Calculated results with some random noise added

At the approximate HSE06 level, a complex of a W atom occupying a Hf site and an extra, interstitial H atom in monoclinic HfO2 shows a stabilization energy of the pair in W_Hf(+1) + H_i(+1) → W_Hf–H_i(+2) of -0.42 eV.
At the approximate HSE06 level, a H atom at an interstitial site beside substitutional S on the O sublattice in wurtzite ZnO shows a binding energy (positive if they attract) (Fermi level at the conduction band's bottom) of 0.05 eV.
At the approximate HSE06 level, a single Sn atom replacing Ge as a nearest neighbour of F at an interstitial site in diamond-cubic Ge [Fd-3m] shows a pair binding energy for a Fermi level at the valence band's top of -0.47 eV.
According to approximate HSE06, the nearest-neighbour configuration of Zn on the Si sublattice and Pt substituting for Si in diamond cubic Si [Fd-3m] has a binding energy in the neutral charge state of 2.15 eV.